Neural-network predictions for real and hypothetical materials (not first-principles results):

ML-r2SCAN+rVV10 with HSE06 band edges run on Re (101̄1) [P6₃/mmc]/K₂Se (111) [Fm3̄m] interface (remark: this method failed a lab check) finished: barrier height ΦBn = 0.05 eV
ML-r2SCAN+rVV10 with HSE06 band edges run on TiH₂ (101) [I4/mmm]/AgAuF₄ (101) [I4/mcm] interface (remark: this method failed a lab check) finished: barrier height ΦBn = 0.99 eV
ML-r2SCAN+rVV10 with HSE06 band edges run on Sb (0001) [R3̄m]/CsAuCl₃ (112) [I4/mmm] interface (remark: this method failed a lab check) finished: barrier height ΦBn = -0.02 eV
ML-r2SCAN+rVV10 with HSE06 band edges run on NbB₂ (101̄1) [P6/mmm]/CdSe (112̄0) [P6₃mc] interface (remark: this method failed a lab check) finished: barrier height ΦBn = -0.21 eV
ML-r2SCAN+rVV10 with HSE06 band edges run on Fm-3m VH2(110) on P212121 GeF2(101) (remark: this method failed a lab check) finished: barrier height ΦBn = 2.23 eV
ML-r2SCAN+rVV10 with HSE06 band edges run on I41/amd Mo2N(100) on Cc Cu2SiSe3(010) (remark: this method failed a lab check) finished: barrier height ΦBn = 0.64 eV
ML-r2SCAN+rVV10 with HSE06 band edges run on Rh (110) [Fm3̄m]/SrSnO₃ (010) [Pnma] interface (remark: this method failed a lab check) finished: barrier height ΦBn = 1.07 eV
ML-r2SCAN+rVV10 with HSE06 band edges run on TiN (100) [Fm3̄m]/ZnTe (110) [F4̄3m] interface (remark: this method failed a lab check) finished: barrier height ΦBn = 0.85 eV
ML-r2SCAN+rVV10 with HSE06 band edges run on Pnma IrGe(001) on P63/mmc InSe(0001) (remark: this method failed a lab check) finished: barrier height ΦBn = -0.11 eV
ML-r2SCAN+rVV10 with HSE06 band edges run on Rh (111) [Fm3̄m]/Ca₂GeO₄ (010) [Pnma] interface (remark: this method failed a lab check) finished: barrier height ΦBn = 1.79 eV
ML-r2SCAN+rVV10 with HSE06 band edges run on Ag (110) [Fm3̄m]/KBiS₂ (101̄4) [R3̄m] interface (remark: this method failed a lab check) finished: barrier height ΦBn = -0.10 eV
ML-r2SCAN+rVV10 with HSE06 band edges run on ZrTe (112̄0) [P6̄m2]/AlGaAs₂ (001) [P4̄m2] [zincblende (100)] interface (remark: this method failed a lab check) finished: barrier height ΦBn = 0.96 eV
ML-r2SCAN+rVV10 with HSE06 band edges run on Ni₂Si (100) [Pnma]/PrNbO₄ (221̄) [C2/c] interface (remark: this method failed a lab check; 4f levels left out) finished: barrier height ΦBn = 1.36 eV
ML-r2SCAN+rVV10 with HSE06 band edges run on Au (100) [Fm3̄m]/Cu₂MgSiSe₄ (110) [Pmn2₁] interface (remark: this method failed a lab check) finished: barrier height ΦBn = 1.21 eV
ML-r2SCAN+rVV10 with HSE06 band edges run on Au (111) [Fm3̄m]/Mg₄Nb₂O₉ (0001) [P3̄c1] interface (remark: this method failed a lab check) finished: barrier height ΦBn = 3.18 eV
ML-r2SCAN+rVV10 with HSE06 band edges run on NiTe₂ (0001) [P3̄m1]/TiO₂ (100) [P4₂/mnm] interface (remark: this method failed a lab check) finished: barrier height ΦBn = 0.46 eV
ML-r2SCAN+rVV10 with HSE06 band edges run on Ni₃Sn₄ (001) [C2/m]/V₂MoO₈ (010) [Cmm2] interface (remark: this method failed a lab check) finished: barrier height ΦBn = -0.07 eV
ML-r2SCAN+rVV10 with HSE06 band edges run on P4/mbm Ta3B2(100) on R-3m CaCN2(01-12) (remark: this method failed a lab check) finished: barrier height ΦBn = 1.88 eV
ML-r2SCAN+rVV10 with HSE06 band edges run on W (110) [Im3̄m]/Y₃GaO₆ (110) [Cmc2₁] interface (remark: this method failed a lab check) finished: barrier height ΦBn = 1.65 eV
ML-r2SCAN+rVV10 with HSE06 band edges run on Fm-3m Al(110) on Aem2 Bi2TeO5(100) (remark: this method failed a lab check) finished: barrier height ΦBn = 0.29 eV
ML-r2SCAN+rVV10 with HSE06 band edges run on VB₂ (101̄1) [P6/mmm]/Sr₂TiO₄ (001) [I4/mmm] interface (remark: this method failed a lab check) finished: barrier height ΦBn = 0.29 eV
ML-r2SCAN+rVV10 with HSE06 band edges run on HfN (100) [Fm3̄m]/KZnF₃ (100) [Pm3̄m] interface (remark: this method failed a lab check) finished: barrier height ΦBn = 0.44 eV
ML-r2SCAN+rVV10 with HSE06 band edges run on Pd₃B (010) [Pnma]/PrOBr (001) [P4/nmm] interface (remark: this method failed a lab check; 4f levels left out) finished: barrier height ΦBn = 1.61 eV
ML-r2SCAN+rVV10 with HSE06 band edges run on NdSb (100) [Fm3̄m]/ZnSb₂O₆ (100) [P4₂/mnm] interface (remark: this method failed a lab check; 4f levels left out) finished: barrier height ΦBn = -0.33 eV
ML-r2SCAN+rVV10 with HSE06 band edges run on TiIr₃ (110) [Pm3̄m]/InF₃ (011̄2) [R3̄c] interface, coincidence cell 2 (remark: this method failed a lab check) finished: barrier height ΦBn = 0.73 eV
ML-r2SCAN+rVV10 with HSE06 band edges run on Pt₂Ge₃ (100) [Pnma]/BaBiO₃ (111) [C2/m] interface (remark: this method failed a lab check) finished: barrier height ΦBn = -0.16 eV
ML-r2SCAN+rVV10 with HSE06 band edges run on HfH₂ (101) [I4/mmm]/Al₄CO₄ (010) [Cmc2₁] interface (remark: this method failed a lab check) finished: barrier height ΦBn = 1.49 eV
ML-r2SCAN+rVV10 with HSE06 band edges run on IrO₂ (100) [P4₂/mnm]/LaAlO₃ (112̄0) [R3̄c] interface (remark: this method failed a lab check) finished: barrier height ΦBn = 2.53 eV
ML-r2SCAN+rVV10 with HSE06 band edges run on Fm-3m Al(100) on I4/mmm Ba2HfS4(001) (remark: this method failed a lab check) finished: barrier height ΦBn = -0.61 eV
ML-r2SCAN+rVV10 with HSE06 band edges run on Cu (111) [Fm3̄m]/CaSb₂O₆ (101̄2) [P3̄1m] interface (remark: this method failed a lab check) finished: barrier height ΦBn = 1.08 eV
ML-r2SCAN+rVV10 with HSE06 band edges run on C (0001) [P6₃/mmc]/Bi₂GeO₅ (110) [Cmc2₁] interface (remark: this method failed a lab check) finished: barrier height ΦBn = 1.91 eV
ML-r2SCAN+rVV10 with HSE06 band edges run on Ag (111) [Fm3̄m]/Li₃TaS₄ (110) [I4̄3m] interface (remark: this method failed a lab check) finished: barrier height ΦBn = 0.49 eV